Estimated by a model fitted to DFT

We ran ML-predicted DFT-HSE06 on a V<sub>Si</sub>-Zn<sub>C</sub> pair in 4H-silicon carbide and found that its pairing energy (> 0 is attractive) for Zn<sub>C</sub><sup>2+</sup> + V<sub>Si</sub><sup>0</sup> → (Zn<sub>C</sub>-V<sub>Si</sub>)<sup>2+</sup> is 4.15 eV.

When a Zr<sub>Hf</sub>-W<sub>Hf</sub> pair in HfO<sub>2</sub> (hafnia) (Pca2<sub>1</sub>) is calculated with ML-DFT-HSE06 (remark: shallow levels aren't counted), the (+/0) thermodynamic transition level above the valence band edge is 3.46 eV.

When an O<sub>i</sub>-F<sub>i</sub> pair in low quartz (silicon dioxide) is calculated with ML-estimated DFT-HSE06, the pairing energy (> 0 is attractive) for F<sub>i</sub><sup>-</sup> + O<sub>i</sub><sup>2-</sup> → (F<sub>i</sub>-O<sub>i</sub>)<sup>3-</sup> is -1.01 eV.

When a Ta<sub>B</sub>-La<sub>B</sub> pair in zinc blende boron nitride is calculated with ML-DFT-HSE06, the pairing energy (> 0 is attractive) for La<sub>B</sub><sup>0</sup> + Ta<sub>B</sub><sup>+</sup> → (La<sub>B</sub>-Ta<sub>B</sub>)<sup>+</sup> is 0.69 eV.